Values estimated by a neural network for possibly hypothetical materials (not first-principles results):

According to ML-DFT (r2SCAN), rhombohedral Ta2ScN2 (R-3m, no. 166) has a perceptual lightness L* of 77.1.
According to ML-DFT (r2SCAN), tetragonal MnAu2Sb (I4/mmm, no. 139) has a perceptual lightness L* of 85.8.
According to ML-DFT (r2SCAN), Cr3AlB4 (Pmmm) has a perceptual lightness L* of 75.7.
At the ML-DFT (r2SCAN) level, orthorhombic RhIrIn4Cd2Zn4 (Cmcm, no. 63) shows a perceptual lightness L* of 83.1.
According to ML-DFT (r2SCAN), orthorhombic CoNiLa2B4 (Amm2, no. 38) has a perceptual lightness L* of 75.6.
According to ML-DFT (r2SCAN), tetragonal RhSn4Ta2ZrHf (I4mm, no. 107) has a perceptual lightness L* of 76.7.
At the ML-DFT (r2SCAN) level, orthorhombic Sc6GeTe4 (Cmcm, no. 63) shows a perceptual lightness L* of 62.8.
At the ML-DFT (r2SCAN) level, tetragonal Ga5Mg4P (P4/mmm, no. 123) shows a perceptual lightness L* of 89.0.
At the ML-DFT (r2SCAN) level, orthorhombic Pt8Ag2YCa9 (Cmmm, no. 65) shows a perceptual lightness L* of 85.0.
At the ML-DFT (r2SCAN) level, rhombohedral Zn4AuNi2 (R-3m, no. 166) shows a perceptual lightness L* of 80.7.
According to ML-DFT (r2SCAN), tetragonal SnPd4Ba2Ge3 (P-4m2, no. 115) has a perceptual lightness L* of 83.0.
According to ML-r2SCAN+rVV10, NbV3Se2S6 (Pmm2) has a perceptual lightness L* of 68.1.
According to ML-DFT (r2SCAN), orthorhombic Pd11Zn15Ti2Ba (Pmm2, no. 25) has a perceptual lightness L* of 82.3.
At the ML-DFT (r2SCAN) level, tetragonal Cu2NbZrSi4 (P4mm, no. 99) shows a perceptual lightness L* of 78.8.
According to ML-DFT (r2SCAN), Ni4AuAl5 (P4/mmm) has a perceptual lightness L* of 72.6.
According to ML-DFT (r2SCAN), tetragonal Cu8Y3La21Ca8 (I4/mmm, no. 139) has a perceptual lightness L* of 83.0.
At the ML-DFT (r2SCAN) level, monoclinic Fe2In2Nb8La3O19 (P21/m, no. 11) shows a perceptual lightness L* of 62.2.
According to ML-r2SCAN+rVV10, orthorhombic Sr6GeBi5 (Cmmm, no. 65) has a perceptual lightness L* of 75.8.
According to ML-DFT (r2SCAN), orthorhombic Sc4YAs5 (Immm, no. 71) has a perceptual lightness L* of 70.2.
At the ML-DFT (r2SCAN) level, rhombohedral AlAu4Sc2Ba (R-3m, no. 166) shows a perceptual lightness L* of 80.0.
At the ML-DFT (r2SCAN) level, tetragonal Ba4Sb8Ir2Pd3Pt3 (P4/mbm, no. 127) shows a perceptual lightness L* of 71.9.
At the ML-DFT (r2SCAN) level, Zr4RuPt3 (P4/mmm) shows a perceptual lightness L* of 76.3.
According to ML-DFT (r2SCAN), cubic Pt4MgLu (F-43m, no. 216) has a perceptual lightness L* of 79.0.
According to ML-DFT (r2SCAN), hexagonal In4Zn4Sc7Mg7 (P-6m2, no. 187) has a perceptual lightness L* of 80.0.